A vacant O site in MgGeO3 [R3c] (growth conditions giving the lowest defect formation energy) was studied in ML-r2SCAN with HSE06 band edges (remark: further charges may be stable), where its E_form (E_F at midgap) equals 1.16 eV.

Within ML-r2SCAN with HSE06 band edges, B on the Si site in Y2Si2O7 [C2/m] (growth conditions giving the lowest defect formation energy) (remark: further charges may be stable) is found to have an E_form (E_F at midgap) of 0.90 eV.

Within ML-r2SCAN with HSE06 band edges, Al on the Si site in benitoite-type BaSi4O9 (growth conditions giving the lowest defect formation energy) (remark: further charges may be stable) is found to have an E_form (E_F at midgap) of -0.17 eV.

A vacant Zn site in ZnNd2BaS5 [P4bm] (growth conditions giving the lowest defect formation energy) was studied in ML-r2SCAN with HSE06 band edges (remark: further charges may be stable), where its E_form (E_F at midgap) equals 0.70 eV.

A vacant O site in Mg2La3SbO9 [P2_1/c] (growth conditions giving the lowest defect formation energy) was studied in ML-r2SCAN with HSE06 band edges (remark: further charges may be stable), where its E_form (E_F at midgap) equals 1.80 eV.

Fe on In's site in In8As7P [F-43m] (in the growth that favours it most) was studied in ML-r2SCAN+rVV10 with HSE06 band edges (remark: further charges may be stable), where its E_form (E_F at midgap) equals 1.39 eV.

Within ML-r2SCAN with HSE06 band edges, an interstitial H atom in Ta2Sr2O7 [C2/m] (growth conditions giving the lowest defect formation energy) (remark: further charges may be stable) is found to have an E_form (E_F at midgap) of 0.89 eV.

N on the O site in W2Zn2SrBa3O12 [R3m] (growth conditions giving the lowest defect formation energy) was studied in ML-r2SCAN with HSE06 band edges (remark: further charges may be stable), where its E_form (E_F at midgap) equals 1.88 eV.

Interstitial H in Ag2CdSnSe3S [Cm] (in the growth that favours it most) was studied in ML-r2SCAN+rVV10 with HSE06 band edges (remark: further charges may be stable), where its E_form (E_F at midgap) equals 1.11 eV.

Within ML-r2SCAN with HSE06 band edges, Si on the Ga site in Ga3AgAs2Se2 [P-4m2] (growth conditions giving the lowest defect formation energy) (remark: further charges may be stable) is found to have an E_form (E_F at midgap) of 0.38 eV.

Within an ML model of the study of a defect (r2SCAN, against HSE06's band edges), a Zn self-interstitial in ZnY2GeO6 [Pna2_1] (remark: further charges may be stable) is found to have a defect formation energy for a midgap Fermi level, minimized over the allowed atomic chemical potentials of 2.02 eV.

An interstitial H atom in BiSb7Te12 [C2/m] was studied in an ML model of the study of a defect (r2SCAN+rVV10, against HSE06's band edges) (remark: further charges may be stable), where its defect formation energy for a midgap Fermi level, minimized over the allowed atomic chemical potentials equals 1.66 eV.